Surrogate-model predictions for possibly hypothetical materials:

CaMnO<sub>2</sub> [Pmmn, No. 59]; ML-r2SCAN+U; gap to the next-higher conduction band in the same spin channel: 0.54 eV
Gd<sub>4</sub>TiV<sub>6</sub>Ru<sub>3</sub>O<sub>27</sub> [P-1, No. 2]; ML-r2SCAN+U; gap to the next-higher conduction band in the same spin channel: 0.03 eV
K<sub>2</sub>RaMn<sub>4</sub>O<sub>10</sub>F [P2<sub>1</sub>/m, No. 11]; ML-r2SCAN meta-GGA; gap to the next-higher conduction band in the same spin channel: 0.02 eV
RbCrSn2Cl8 [C2/m]; ML-r2SCAN+U+rVV10; gap to the next-higher conduction band in the same spin channel: 0.11 eV
Sr<sub>7</sub>Ca<sub>2</sub>Fe<sub>5</sub>F<sub>33</sub> [Pm, No. 6]; ML-r2SCAN+U; gap to the next-higher conduction band in the same spin channel: 0.02 eV
NaCrOS [R3m]; ML-r2SCAN meta-GGA; gap to the next-higher conduction band in the same spin channel: 0.52 eV
K2YNpS4 [P2/m]; ML-r2SCAN+rVV10; gap to the next-higher conduction band in the same spin channel: 0.09 eV
Rb<sub>2</sub>MoSe<sub>3</sub> [P-1, No. 2]; ML-r2SCAN+rVV10; gap to the next-higher conduction band in the same spin channel: 0.06 eV
Sr<sub>2</sub>FeAsO<sub>6</sub> [C2/m, No. 12]; ML-r2SCAN+U; gap to the next-higher conduction band in the same spin channel: 0.12 eV
NaMoF<sub>5</sub> [Pbcm, No. 57]; ML-r2SCAN meta-GGA; gap to the next-higher conduction band in the same spin channel: 0.01 eV
Tl<sub>8</sub>Mn<sub>2</sub>Pa<sub>2</sub>O<sub>11</sub> [P1, No. 1]; ML-r2SCAN+U; gap to the next-higher conduction band in the same spin channel: 0.23 eV
Ce<sub>2</sub>SiAt<sub>2</sub> [P-3m1, No. 164]; ML-r2SCAN+rVV10; gap to the next-higher conduction band in the same spin channel: 0.22 eV
Ca2CrF8 [P-1]; ML-r2SCAN+U; gap to the next-higher conduction band in the same spin channel: 2.31 eV
CsMnIn<sub>2</sub>Br<sub>5</sub> [I4/mcm, No. 140]; ML-r2SCAN+U+rVV10; gap to the next-higher conduction band in the same spin channel: 0.21 eV
Cr2Nb4O13 [P21/c]; ML-r2SCAN+U; gap to the next-higher conduction band in the same spin channel: 0.02 eV
Cd<sub>2</sub>V<sub>2</sub>O<sub>7</sub> [P2<sub>1</sub>/c, No. 14]; ML-r2SCAN+U; gap to the next-higher conduction band in the same spin channel: 0.00 eV